Learned estimates of DFT results for real and hypothetical materials.

We ran ML-r2SCAN+rVV10 on Cu3Au(111) on NaTaO3(120) (orthorhombic perovskite structure) (remark: this method failed a lab check) and found that its work of separation is 0.6 J/m^2.

We ran ML-r2SCAN+rVV10 on an indium (101) coating on Si-terminated ruthenium monosilicide (111) (caesium chloride type) (remark: this method failed a lab check) and found that its work of separation is 1.8 J/m^2.

We ran ML-r2SCAN+rVV10 on TiAl(101) on ZrC(001) (rock salt structure) (remark: this method failed a lab check) and found that its work of separation is 2.6 J/m^2.

We ran ML-r2SCAN+rVV10 on a copper (001) coating on osmium diboride (210) (ruthenium diboride type) (remark: this method failed a lab check) and found that its work of separation is 3.2 J/m^2.

When a scandium trialuminide (111) coating on iridium monosilicide (011) (MnP type) is calculated with ML-r2SCAN+rVV10 (remark: this method failed a lab check), the work of separation is 2.9 J/m^2.

We ran ML-r2SCAN+rVV10 on W(110) on NaCl(110) (rock salt structure) (remark: this method failed a lab check) and found that its work of separation is 0.6 J/m^2.

We ran ML-r2SCAN+rVV10 on a Cu3Au (111) coating on N-terminated ditantalum nitride (0001) (ε-Fe2N type) (remark: this method failed a lab check) and found that its work of separation is 1.7 J/m^2.

We ran ML-r2SCAN+rVV10 on a palladium (001) coating on rhenium diboride (10−10) (rhenium diboride type) (remark: this method failed a lab check) and found that its work of separation is 4.8 J/m^2.

We ran ML-r2SCAN+rVV10 on a sodium (110) coating on barium tungstate (101) (scheelite type) (remark: this method failed a lab check) and found that its work of separation is 0.4 J/m^2.

We ran ML-r2SCAN+rVV10 on Nb(110) on MgO(110) (rock salt structure) (remark: this method failed a lab check) and found that its work of separation is 2.3 J/m^2.

When an iridium (001) coating on zinc oxide (10−10) (wurtzite type) is calculated with ML-r2SCAN+rVV10 (remark: this method failed a lab check), the work of separation is 2.2 J/m^2.

We ran ML-r2SCAN+rVV10 on Na(110) on TiO2(101) (rutile structure) (remark: this method failed a lab check) and found that its work of separation is 1.2 J/m^2.